Q: What does ML-r2SCAN meta-GGA give for a (21$\bar{3}$4)-oriented Cr1 Lu3 O6 surface (space group R$\bar{3}$, #148)?
A: The surface energy is 1.6 J/m2.

Q: What does ML-HSE06 hybrid DFT give for F6 Ra1 Zr1 (space group P2$_1$/c, #14)?
A: The electronic permittivity is 2.3.

Q: What does ML-r2SCAN meta-GGA give for H solute in Cu at 500 K?
A: The free energy of segregation to grain boundaries is -0.2 eV.

Q: What does ML-r2SCAN meta-GGA give for the (23-1) surface of Sr3Mg2HgZn3Sb6 (space group P2/m)?
A: The surface energy is 0.4 J/m2.

Task: estimate the ML-r2SCAN with HSE06 band edges result for interstitial Be in BeWO4 (space group P4/nbm) (in the growth that favours it most) (remark: further charges may be stable).
Answer: formation energy with Fermi level in mid gap -0.6 eV

Task: estimate the ML-r2SCAN meta-GGA result for MgPd3Ga2 (space group Pmc21).
Answer: bulk modulus 132 GPa

Task: estimate the ML-r2SCAN+rVV10 result for In1 Se2 Sr1 (space group P4/mmm, #123).
Answer: shear modulus 24 GPa

Task: estimate the ML-r2SCAN meta-GGA result for largely disordered Ba$_3$La in contact with a-HfO$_2$ (remark: a learned potential made the glass).
Answer: unrelaxed work of separation 2.9 J/m²

Task: estimate the ML-r2SCAN meta-GGA result for the (211) surface of Ge4GaSb12 (space group Im-3).
Answer: surface energy 0.4 J/m2

Q: What does ML-r2SCAN+rVV10 give for Pd1 Rb2 Rh2 S4 (space group Fmmm, #69)?
A: The shear modulus is 15 GPa.

Q: What does ML-r2SCAN meta-GGA give for amorphous Si63B21Zr16 oxynitride with 43% N (remark: a learned potential made the glass)?
A: The static dielectric constant is 8.

Q: What does ML-r2SCAN meta-GGA give for crystalline V$_3$MoC$_4$ in contact with a-HfO$_2$, with 7 O/nm² at the interface (remark: a learned potential made the glass; this method failed a lab check)?
A: The effective work function is 4.5 eV.